These calculated values have been blurred a little, so none is exact

Formula, Space group, System, Theory, Remark, Result
wurtzite GaN, P63mc, nearest-neighbour configuration of the B_Ga substitutional defect and Mn at a site normally held by Ga, approximate HSE06, -, charge-neutral pair binding energy 0.6 eV
monoclinic ZrO2, P21/c, Ga on Zr's site next to Ta on Zr's site, approximate HSE06, -, binding energy (attraction positive) for Ga_Zr(-1) + Ta_Zr(+1) → Ga_Zr–Ta_Zr(0) 0.31 eV
bulk 2H-MoS2, -, P_S substitution next to rhenium in place of one molybdenum atom, approximate HSE06, the donor level of Re_Mo is probably too deep, "complex binding energy, P_S(-1) + Re_Mo(+1) → P_S–Re_Mo(0) 0.65 eV"
2H-AlN, -, Hf on Al's site next to Zn on Al's site, approximate HSE06, -, fixed-charge binding energy for Hf_Al(+1) + Zn_Al(0) → Hf_Al–Zn_Al(+1) 0.57 eV
alpha-quartz SiO2, -, P_Si-H_i pair, approximate HSE06, -, binding energy in the neutral charge state 4.25 eV
HfZrO4, Pc, "nearest-neighbour configuration of Al substituting for Zr and substitutional Ta on the Hf site, an ordered alloy", approximate HSE06, some electrons of Al_Zr–Ta_Hf(-5) may be the host's own; Al_Zr–Ta_Hf(-5) may not be converged; some electrons of Ta_Hf(-4) may be the host's own, complex binding energy with E_F at the conduction band's bottom -0.28 eV
monoclinic HfO2, P21/c, nearest-neighbour configuration of W at a site normally held by Hf and Sc on the Hf sublattice, approximate HSE06, -, binding energy associated with Sc_Hf(0) + W_Hf(+2) → Sc_Hf–W_Hf(+2) -0.2 eV
zircon-type ZrSiO4, -, vacancy on the Zr sublattice and the H interstitial on neighbouring sites, approximate HSE06, -, pair binding energy (v_Zr(-2) + H_i(+1) → v_Zr–H_i(-1)) 2.17 eV
silicon, -, nearest-neighbor pair of a Ni interstitial and Sb replacing a Si atom, approximate HSE06, -, binding energy with pair and constituents neutral 0.03 eV
rutile SnO2, -, V_O-V_Sn pair, approximate HSE06, v_O–v_Sn(+2) can rearrange into a lower defect; the host may rearrange around v_O–v_Sn(+2); a lower state of v_O–v_Sn(+2) may be missing; v_O–v_Sn can rearrange into a lower defect; v_Sn(0) can rearrange into a lower defect; the host may rearrange around v_Sn(0); v_Sn can rearrange into a lower defect, binding energy (positive if they attract) (v_O(+2) + v_Sn(0) → v_O–v_Sn(+2)) 1.75 eV